According to ML-RPBE, a (11-1) slab of Au5PtPd7AgSc2 (space group Pm) has a RPBE E_ad(CO) of -1.5 eV.

According to ML-r2SCAN meta-GGA, CuAsF5 (space group P-1) has an orientation-averaged linear expansion coefficient α(300 K) of 27 10⁻⁶/K.

At the ML-r2SCAN meta-GGA level, a neutral Co vacancy in CoCu2Ni6Ir2Au8 (space group I4/mmm) (Co-rich) shows a formation energy E_f of 0.8 eV.

At the ML-r2SCAN meta-GGA level, a neutral oxygen vacancy (VO) in CrO3 (space group P4/nmm) (O-rich) shows a formation energy E_f of 0.7 eV.

At the ML-r2SCAN with HSE06's shift level, glassy Ag–Si–Se (32 at.% Ag, 16 at.% Si and 52 at.% Se) (remark: a learned potential made the glass; this method failed a lab check) shows an estimated Tauc gap of 1.4 eV.

According to ML-r2SCAN meta-GGA, NiCeBC (space group P4/nmm) has a compression modulus of 151 GPa.

According to ML-r2SCAN meta-GGA, the Zr impurity in Ti at T = 650 K has a Gibbs energy of GB segregation of -0.2 eV.

At the ML-HSE06 + spin-orbit coupling level, the Ge/InAlAs (In fraction 0.375) heterojunction, strained to InP (110) (remark: this method failed a lab check) shows a conduction band offset E_c(second layer) − E_c(first layer) of 0.6 eV.

At the ML-r2SCAN+rVV10 level, bilayer SiSb2Te4 (remark: this method failed a lab check) shows a work of separation of 0.33 J/m2.

According to ML-r2SCAN with hybrid band edges, amorphous Lu1O1.29N0.14 on In2AsP (remark: a learned potential made the glass; this method failed a lab check) has a CBO (insulator relative to the semiconductor) of 2.5 eV.

At the ML-r2SCAN+U level, CaNiSe2S8 (space group R-3) shows an effective mass (holes) of 1.7 m₀.

At the ML-r2SCAN meta-GGA level, Sn3Au4CaSr2 (space group P-4m2) shows an estimated bandgap of 0.0 eV.

At the ML-RPBE level, a (110) slab of Sn3Pb5La2 (space group P4/mmm) shows a S adsorption energy (RPBE) of -1.1 eV.

According to ML-r2SCAN+rVV10 with HSE06 band edges, AgInS2(101)/hexagonal ZnS(10-10) [4H polytype] has a valence band offset E_v(film) − E_v(substrate) of 0.5 eV.

At the ML-r2SCAN+rVV10 level, glassy Sn–As–Te (37 at.% Sn, 20 at.% As and 43 at.% Te) (remark: a learned potential made the glass) shows a mass density ρ_m of 5.8 g cm⁻³.

According to ML-r2SCAN+rVV10, NbFeSb(110)/GaAs(100) (remark: this method failed a lab check) has a work of separation of 2.2 J/m2.

At the ML-HSE06 hybrid DFT level, Sr4SnO5 (space group I4) shows an estimated bandgap of 3.1 eV.

According to ML-HSE06 with spin-orbit coupling where it matters, over all directions, W2CdAl8O17 (space group Pbca) (carriers: electrons) has an electron effective mass m* of 4 m₀.

At the ML-GGA-PBEsol level, CrHfSi (space group P4/nmm) shows an electron-phonon resistivity at 300 K of 38 uOhm cm.

At the ML-r2SCAN+rVV10 with HSE06 band edges level, BeTe(111)B/hexagonal ZnS(0001)A [4H polytype] shows a valence band offset E_v(film) − E_v(substrate) of 1.3 eV.

At the ML-r2SCAN+U+rVV10 level, BTe3O7Cl (space group P21/c) shows an effective mass (holes) of 3.2 m₀.

According to ML-r2SCAN meta-GGA, ordered NbIn0.75Ga0.25Fe (space group Imma) has an estimated bandgap of 0.0 eV.

At the ML-r2SCAN+rVV10 level, a (11-20) slab of ordered ThMg1.5Cd0.5 (space group P63/mmc) shows a work function Φ of 3.7 eV.

At the ML-r2SCAN with HSE06 band edges level, interstitial Ni in Li7TaO6 (space group R3) (in the growth that favours it most) (remark: further charges may be stable) shows a defect formation energy at mid-gap of 2.8 eV.